A fitted model's guesses (not first-principles results).

an ML model of a learned potential run on melt-quenched amorphous Ga10As37Te53 finished: density = 5.28 g/cm³
an ML model of a learned potential run on melt-quenched amorphous Si0.76Sc0.15Y0.09O1.716N0.11 finished: density = 2.70 g/cm³
an ML model of a learned potential run on melt-quenched amorphous 97.4SiO2·2.6Y2O3 finished: density = 2.30 g/cm³
an ML model of a learned potential run on melt-quenched amorphous Si31S69 finished: density = 1.79 g/cm³
an ML model of a learned potential run on melt-quenched amorphous Si0.67Ti0.28La0.05O1.093N0.588 finished: density = 3.21 g/cm³
an ML model of a learned potential run on amorphous Ge31Ga12Si4Te53 finished: density = 5.17 g/cm³
an ML model of a learned potential run on melt-quenched amorphous As63Te37 finished: density = 5.17 g/cm³
an ML model of a learned potential run on melt-quenched amorphous Ga40Si5Sb15Te40 finished: density = 5.19 g/cm³
an ML model of a learned potential run on melt-quenched amorphous Ga12Ge39Sb6S43 finished: density = 3.93 g/cm³
an ML model of a learned potential run on melt-quenched amorphous Sc0.5Si0.4Ti0.1O1.548N0.135 finished: density = 3.20 g/cm³
an ML model of a learned potential run on melt-quenched amorphous As30Sb11Te59 finished: density = 5.64 g/cm³
an ML model of a learned potential run on amorphous Sb50Si5Se45 finished: density = 5.21 g/cm³
an ML model of a learned potential run on melt-quenched amorphous As24Sb4Te72 finished: density = 5.67 g/cm³
an ML model of a learned potential run on amorphous As58Al9Te33 finished: density = 4.97 g/cm³
an ML model of a learned potential run on amorphous Sb73La27 oxide finished: density = 4.96 g/cm³
an ML model of a learned potential run on melt-quenched amorphous Ga39Se24S37 finished: density = 3.76 g/cm³